Approximate values: calculated results with some random noise added.

For a system consisting of the Ge/Si(110) heterostructure with an interfacial Ge or Si atom replaced by B (2D concentration of 0.8×10¹⁴ atoms per cm²), the approximate r2SCAN solute segregation energy ΔE_seg referenced to a bulk-like site in Ge is 0.05 eV.
With approximate r2SCAN, the E(solute at interface) − E(solute in bulk GaAs) for scandium substituted for aluminum or gallium at the interface between Al0.25Ga0.75As and the GaAs(001) substrate (2D concentration of 1.56×10¹⁴ atoms per cm²) is about -0.07 eV.
In this work, the E(solute at interface) − E(solute in bulk Si0.25Ge0.75) for the Ge/Si0.25Ge0.75(001) heterojunction with an interfacial Ge or Si atom replaced by Bi (2D concentration of 1.59×10¹⁴ atoms per cm²) (remark: the alloy is an ordered stand-in) at the approximate r2SCAN level is about 0.00 eV.
In this work, the E(solute at interface) − E(solute in bulk Si0.75Ge0.25) for As in place of Ge or Si at the interface of Si on Si0.75Ge0.25(001) (0.83×10¹⁴ per cm²) (remark: the alloy is an ordered stand-in) at the approximate r2SCAN level is about 0.03 eV.
For the E(solute at interface) − E(solute in bulk GaAs) of Mg in place of Al or Ga at the interface of Al0.5Ga0.5As on GaAs(001) (1.56×10¹⁴ per cm²), approximate r2SCAN yields about 0.0 eV.
